C14H18F2As2S2 in P21/c by ML-r2SCAN+rVV10 shifted to the HSE06 gap => estimated energy difference ΔE (absorption onset minus band gap) 0.074 eV
Zr6Zn7Al13 in Cmmm by ML-r2SCAN => spectral width of the hyperbolic regime 0.000 eV
Sr4OS3 in Pmm2 by ML-r2SCAN+rVV10 shifted to the HSE06 gap => real refractive index (589 nm) 2.08
Tl2GeS3 in P-1, (10-1) surface, from the bulk band edges by ML-r2SCAN+rVV10 => conduction band minimum below the vacuum level 3.30 eV
Co9ReS4(SH)17 in P3m1 by ML-r2SCAN+U+rVV10 => ferromagnetic stabilization energy relative to the lowest competing magnetic order -11 meV per magnetic atom
Ga2Si3Sb2Ir3Pd in Pnc2 by ML-r2SCAN => bulk modulus B 160 GPa
Na5Li5NbPO8 in P1 by ML-r2SCAN => F_vib(100 K) 64.6 meV atom⁻¹
Nb2NiPt9 in P4/mmm by ML-r2SCAN => spectral width of the hyperbolic regime 0.000 eV
Ca2V3Bi2Se3O5 in P-31m by ML-r2SCAN => F_vib(200 K) 25.9 meV atom⁻¹
Na2LiTaO4 in P-42m by ML-r2SCAN+rVV10 => estimated minimum direct band gap 5.10 eV
Y2Rh6Sb3 in P-62m by ML-r2SCAN => ε″ (interband, 2 eV) 22.2
amorphous Si0.93Al0.07O1.43N0.36 by ML-r2SCAN+rVV10 (remark: a learned potential made the glass) => avg. bond length 1.659 Å
Co3Au2 in Cmcm by ML-r2SCAN => F_vib(600 K) -179 meV atom⁻¹
BeI2 (beryllium diiodide) in P-3m1 by ML-r2SCAN+rVV10 => basal-plane hole effective mass 0.91 mₑ
NpNb4Fe6Si6Ge3 in R-3m by ML-r2SCAN => single-crystal elastic constant C11 320 GPa
Sc3IrAl3Ge2 in P-62m by ML-r2SCAN => spectral width of the hyperbolic regime 0.000 eV
Ca3La2Si3O12 in Ia-3d by ML-r2SCAN => specific isochoric heat capacity cv at T = 298 K 0.542 kJ/(kg K)
Mn2GeO2 in Immm by ML-r2SCAN => ferromagnetic stabilization energy relative to the lowest competing magnetic order -97 meV per magnetic atom
amorphous In2O3-CaO-SnO2-WO3 (molar ratio 25:35:27.5:12.5) by ML-r2SCAN+rVV10 (remark: a learned potential made the glass) => avg. bond length 2.168 Å
Si2WO4(PO4)2 in Pbcn by ML-r2SCAN => dimensionless Fröhlich coupling strength for electrons 7.1
Nb2Au9Zn3 in C222 by ML-r2SCAN => cohesive energy Ec 3.55 eV per atom
film of monoclinic TaAs2(20-1) on Al5C3P(0001) (P63/mmc) by ML-r2SCAN+rVV10 => closest atomic contact across the interface 2.38 Å
MoO(PO4) in Pnma by ML-r2SCAN => F_vib(50 K) 91.5 meV atom⁻¹
CaRhHf3 in Pm-3m by ML-r2SCAN => 700–1350 nm absorption cross section per volume of a sphere in water in the small-particle limit 5.63 μm²/μm³
OsBiSnO6 in P42nm by ML-r2SCAN => cohesive energy with SOC 4.57 eV per atom
CePt2Be2N in I4/mmm by ML-r2SCAN => spontaneous magnetization 0.088 T
Cd2Ni3GePd18 in P2221 by ML-r2SCAN => real part of the dielectric function at 633 nm -11.2
Sr2ZrRuO6 in I4/m by ML-r2SCAN => spontaneous magnetization 0.180 T
C8H16Rh4I4S4 in P4/n by ML-r2SCAN+rVV10 => estimated minimum direct band gap 1.48 eV
Cu2Po in P-1 by ML-r2SCAN+D4 => magnetic moment per atom 0.000 μB/atom
BaTb2PdO5 in P4/mbm by ML-r2SCAN shifted to the HSE06 gap => refractive index for 589 nm light polarised normal to the c axis 2.17
LaAg(SeO4)2 in P-3m1 by ML-r2SCAN => E 33.1 GPa